Properties predicted by machine learning for possibly hypothetical materials (not first-principles results):

## I41/amd Sn(110) on P-4m2 Si3Ge(112) [diamond structure (110)]
ML-r2SCAN+rVV10 results
dipole-induced potential shift at the interface: -0.40 eV

## Ba$_3$As$_{14}$ (010)/rhombohedral GeTe (11-20) interface
ML-r2SCAN+rVV10 results
dipole-induced potential shift at the interface: -0.24 eV

## Ru (10-11)/SrO (100) interface
ML-r2SCAN+rVV10 results
dipole-induced potential shift at the interface: 2.95 eV

## I41/a NbO2(100) on Fd-3m La2Zr2O7(110)
ML-r2SCAN+rVV10 results
dipole-induced potential shift at the interface: 1.07 eV

## Ag$_2$GeS$_3$ (100)/cubic BN (100) interface
ML-r2SCAN+rVV10 results
dipole-induced potential shift at the interface: 0.12 eV

## Fm-3m PbSe(110) on Pnnm RuAs2(010)
ML-r2SCAN+rVV10 results
dipole-induced potential shift at the interface: -0.72 eV

## rhombohedral CuAlO$_2$ (01-12)/ScAlN$_2$ (110) [wurtzite (10-10)] interface
ML-r2SCAN+rVV10 results
dipole-induced potential shift at the interface: 0.81 eV

## hexagonal La (0001)/Zn$_2$SiO$_4$ (21-31) interface
ML-r2SCAN+rVV10 results
dipole-induced potential shift at the interface: -0.58 eV

## Y$_2$SiO$_5$ (11-1)/cubic GaN (110) interface, coincidence cell 2
ML-r2SCAN+rVV10 results
dipole-induced potential shift at the interface: -1.21 eV

## Ca$_4$P$_2$O (001)/BP (110) interface
ML-r2SCAN+rVV10 results
dipole-induced potential shift at the interface: -1.77 eV

## ZrN (100)/RbBr (110) interface
ML-r2SCAN+rVV10 results
dipole-induced potential shift at the interface: 0.62 eV

## Zr$_3$GeO$_8$ (001)/HoNiSb (110) interface
ML-r2SCAN+rVV10 results
dipole-induced potential shift at the interface: 0.69 eV

## YCo$_5$ (0001)/rhombohedral Ga$_2$O$_3$ (0001) interface
ML-r2SCAN+rVV10 results
dipole-induced potential shift at the interface: -0.07 eV

## V$_2$B$_3$ (010)/InGaP$_2$ (112) [zincblende (110)] interface
ML-r2SCAN+rVV10 results
dipole-induced potential shift at the interface: -0.66 eV

## WSi$_2$ (101)/Rb$_2$TeCl$_6$ (110) interface
ML-r2SCAN+rVV10 results
dipole-induced potential shift at the interface: 0.70 eV

## Cmc21 SrBi2Ta2O9(110) on R-3c IrF3(11-20)
ML-r2SCAN+rVV10 results
dipole-induced potential shift at the interface: -2.27 eV

## SiC (110) (F-43m)/InGaO$_3$ (10-10) interface
ML-r2SCAN+rVV10 results
dipole-induced potential shift at the interface: 1.15 eV

## C2/c BiVO4(010) on P2/c YTaO4(001)
ML-r2SCAN+rVV10 results
dipole-induced potential shift at the interface: -0.10 eV

## trigonal SiO$_2$ (01-11)/Tm$_2$O$_2$S (0001) interface
ML-r2SCAN+rVV10 results
dipole-induced potential shift at the interface: 2.39 eV

## VN (100)/MgAl$_2$O$_4$ (110) interface, coincidence cell 2
ML-r2SCAN+rVV10 results
dipole-induced potential shift at the interface: -0.05 eV

## AlN (0001)B/Ag$_5$SbS$_4$ (010) interface
ML-r2SCAN+rVV10 results
dipole-induced potential shift at the interface: -1.17 eV

## KO (010)/CuInO$_2$ (01-12) interface
ML-r2SCAN+rVV10 results
dipole-induced potential shift at the interface: -2.56 eV

## ZnGeP$_2$ (110)/cubic La$_2$O$_3$ (110) interface
ML-r2SCAN+rVV10 results
dipole-induced potential shift at the interface: 3.21 eV

## MgO (100)/NiSi$_3$P$_4$ (100) interface
ML-r2SCAN+rVV10 results
dipole-induced potential shift at the interface: -0.52 eV

## CaB$_2$O$_4$ (001)/TiNiSn (100) interface
ML-r2SCAN+rVV10 results
dipole-induced potential shift at the interface: -1.25 eV

## Im-3m Fe(110) on P63/mmc Zr2N2S(0001)
ML-r2SCAN+rVV10 results
dipole-induced potential shift at the interface: 0.77 eV

## cubic CuI (110)/Na$_4$OI$_2$ (001) interface
ML-r2SCAN+rVV10 results
dipole-induced potential shift at the interface: 0.14 eV

## ScN (100)/Ba$_2$SnO$_4$ (001) interface
ML-r2SCAN+rVV10 results
dipole-induced potential shift at the interface: 1.82 eV

## Pd(111)/BaNiO3(10-10) interface
ML-r2SCAN+rVV10 results
dipole-induced potential shift at the interface: 2.31 eV

## I41/a SrZnF4(101) on P-3m1 HfS2(0001)
ML-r2SCAN+rVV10 results
dipole-induced potential shift at the interface: 0.48 eV

## SiO$_2$ (100) (P4$_1$2$_1$2)/trigonal SiO$_2$ (10-10) interface
ML-r2SCAN+rVV10 results
dipole-induced potential shift at the interface: 0.05 eV

## Ca$_2$Sn (001)/CuGaS$_2$ (103) interface
ML-r2SCAN+rVV10 results
dipole-induced potential shift at the interface: -2.21 eV